Q: What does ML-r²SCAN give for the (110) Ga8FeEr2 surface [Cmm2]?
A: The work function is 4.13 eV.

Task: estimate the ML-r²SCAN result for V2HfS4 [C2/m].
Answer: shear modulus of elasticity 51 GPa

Q: What does ML-r2SCAN+rVV10 give for a-(Ta2O5)0.389(SnO2)0.472(TiO2)0.139 (remark: a learned potential made the glass)?
A: The mass per unit volume is 7.02 g/cm³.

Q: What does ML-r2SCAN+rVV10 give for the (10-12) Zr2O surface [P6_3/mmc]?
A: The work function is 3.59 eV.